Rough figures, taken from calculations and perturbed at random.

Note that the approximate DFT-HSE06 energy difference ΔE for Si-site substitution in bulk-like Si, measured from the main interface site for the Ge/Si(110) heterojunction with Be on an interfacial Ge or Si site (areal density 1.59 × 10¹⁴ cm⁻²) is 1.19 eV.
With approximate dielectric-dependent hybrid + spin-orbit coupling, the conduction band offset ΔEc (positive if lower in the first layer) for the interface of β-Ga1.75Al0.25O3 with β-AlGa0.75In0.25O3 on a (001) β-AlIn0.25Ga0.75O3 substrate is 0.20 eV.
The metastable (4+/3+) CTL below the CBM for a complex of oxygen-site carbon and zirconium-site niobium in monoclinic zirconia, according to approximate DFT-HSE06, is 2.45 eV.
For the free energy of grain boundary segregation for the Sb impurity in Al at T = 400 K, the approximate DFT-r2SCAN value is about -0.71 eV.
Our approximate r²SCAN+rVV10 with HSE06 band edges estimate of the valence band offset ΔEv (positive if lower in the substrate) for the monoclinic ScNbO4 (010)/rhombohedral Ge4As2Te7 (0001) heterointerface is -3.4 eV.
We consider P4/nmm Bi2OS2(001) on P-6m2 GaSe(0001), for which the approximate r²SCAN+rVV10 with HSE06 band edges conduction band offset ΔEc (positive if lower in the substrate) is -0.73 eV.
Checked the approximate DFT-r2SCAN migration barrier for 3D percolation for diffusion of interstitial indium in bixbyite scandium oxide (Ia-3, cubic, +3 charge state) and got about 1.62 eV.
